Estimated by a model fitted to DFT

compound  theory  remark  interfacial work of separation [J m⁻²]
BaSnO3(110) on RbLaS2(0001)  ML-predicted r²SCAN+rVV10  -  0.3
V3Sb(111) on BaTe2(101)  ML-predicted r²SCAN+rVV10  this method failed a lab check: work of separation  2.98
A15 W(100) on HfB12(110)  ML-predicted r²SCAN+rVV10  -  6.06
YMg(110) on Ru(10-11)  ML-predicted r²SCAN+rVV10  -  3.91
Ba2ZnN2(001) on NdS2(010)  ML-predicted r²SCAN+rVV10  -  1.11
FeRh(110) on SrMg(110)  ML-predicted r²SCAN+rVV10  -  2.28
P42/mnm IrO2(110) on P4/nmm Bi2OS2(001)  ML-predicted r²SCAN+rVV10  this method failed a lab check: work of separation  1.22
Pd3B(001) on InPO4(001)  ML-predicted r²SCAN+rVV10  this method failed a lab check: work of separation  1.91